Rough figures, taken from calculations and perturbed at random

Task: estimate the approximate HSE06 result for the first-neighbour pair formed by Sb on the Si sublattice and an interstitial C atom in diamond cubic Si.
Answer: binding energy evaluated at the conduction band's bottom 0.85 eV

Task: estimate the approximate r2SCAN result for Sb(i) in the +1 charge state in zinc-blende GaP.
Answer: migration barrier (in all three dimensions) 1.23 eV

Task: estimate the approximate HSE06 result for interstitial Na diffusion in Si2N2O (space group Cmc21) (orthorhombic, charge +1).
Answer: migration energy (along [0 0 1]) 0.43 eV

Q: What does approximate HSE06 give for Al at a Si site beside an Al atom occupying a Si site in zircon, ZrSiO4 (remark: Al_Si–Al_Si(+2) can rearrange into a lower defect; the host may rearrange around Al_Si–Al_Si(+2); the host may rearrange around Al_Si–Al_Si(+1))?
A: The distance of the +2/+1 level below the conduction band is 6.76 eV.

Task: estimate the approximate HSE06 result for the V_Zn defect adjacent to an empty Zn lattice site in zinc-blende ZnSe (remark: v_Zn–v_Zn can rearrange into a lower defect).
Answer: reaction energy gain for v_Zn(-2) + v_Zn(-1) → v_Zn–v_Zn(-3) -0.26 eV

Q: What does approximate HSE06 give for the nearest-neighbour configuration of Al occupying one Ga site and a vacant In site in InGaZnO4 (space group P2/m) (an ordered alloy) (remark: Al_Ga–v_In can rearrange into a lower defect)?
A: The binding energy at E_F = the conduction band's bottom is -0.27 eV.

Q: What does approximate r2SCAN give for Cu migration by the vacancy mechanism in Ni (space group Fm-3m) (fcc, on Ni's site, paired with a vacancy of Ni)?
A: The rate-limiting migration barrier (in all three dimensions) is 1.45 eV.

Task: estimate the approximate HSE06 result for substitutional C on the O sublattice next to a Zr_Al substitution in α-Al2O3 (remark: C_O–Zr_Al(+7) has rearranged away from the named sites; C_O–Zr_Al(+7) may not be converged; C_O–Zr_Al(+5) may not be converged; the host may rearrange around C_O–Zr_Al(+5); the host may rearrange around C_O–Zr_Al(+7)).
Answer: transition level for +7/+5 relative to the VBM 0.34 eV